Estimates for ideal, clean interfaces

{"compound": "rhombohedral Ni3Se2 (11-20)/hexagonal Hf (10-11) interface", "method": "surrogate r²SCAN+rVV10", "work of separation [J/m²]": 4.4}
{"compound": "cubic RbI (110)/cubic BaSnO3 (110) interface", "method": "surrogate r²SCAN+rVV10", "work of separation [J/m²]": 0.6}
{"compound": "I4/mmm Ba2ZnN2(001) on P-4m2 AlInAs2(001) [zincblende (100)]", "method": "surrogate r²SCAN+rVV10", "work of separation [J/m²]": 1.3}
{"compound": "rhombohedral Sb2Te2Se (0001)/hexagonal CaIn2P2 (0001) interface", "method": "surrogate r²SCAN+rVV10", "work of separation [J/m²]": 0.9}
{"compound": "hexagonal ScTe (10-10)/trigonal Li2CeP2 (0001) interface", "method": "surrogate r²SCAN+rVV10", "remark": "this method failed a lab check: work of separation", "work of separation [J/m²]": 0.3}
{"compound": "Im-3m Cr(111) on Cmcm ZrSi(001)", "method": "surrogate r²SCAN+rVV10", "work of separation [J/m²]": 3.5}
{"compound": "Im-3m W(110) on P6/mmm NdGa2(0001)", "method": "surrogate r²SCAN+rVV10", "work of separation [J/m²]": 3.6}
{"compound": "P6/mmm ThIr5(11-21) on I-42m Cu2ZnGeSe4(101)", "method": "surrogate r²SCAN+rVV10", "remark": "this method failed a lab check: work of separation", "work of separation [J/m²]": 3}
{"compound": "rhombohedral GaF3 (01-12)/monoclinic LiTa3O8 (110) interface", "method": "surrogate r²SCAN+rVV10", "work of separation [J/m²]": 0.8}
{"compound": "Mo (110) bonded to pseudobrookite-type Ta3N5 (011)", "method": "surrogate r²SCAN+rVV10", "remark": "this method failed its lab check", "work of separation [J/m²]": 2.5}
{"compound": "orthorhombic Cr3C2 (001)/tetragonal W2B (001) interface", "method": "surrogate r²SCAN+rVV10", "work of separation [J/m²]": 6.5}
{"compound": "tetragonal Y2BiO2 (001)/cubic MnSe (100) interface", "method": "surrogate r²SCAN+rVV10", "remark": "this method failed a lab check: work of separation", "work of separation [J/m²]": 1.8}
{"compound": "Fe (110) bonded to V-terminated A15-type V3Si (001)", "method": "surrogate r²SCAN+rVV10", "remark": "this method has passed no lab check, and failed one on pairs that react", "work of separation [J/m²]": 4.9}
{"compound": "cubic LuN (100)/GaSe (0001) [P-6m2] interface", "method": "surrogate r²SCAN+rVV10", "work of separation [J/m²]": 0.6}
{"compound": "Fd-3m ScNi2(111) on Im-3m W(100)", "method": "surrogate r²SCAN+rVV10", "work of separation [J/m²]": 4.9}
{"compound": "cubic ThRh3 (111)/cubic SrPd2 (111) interface", "method": "surrogate r²SCAN+rVV10", "work of separation [J/m²]": 2.9}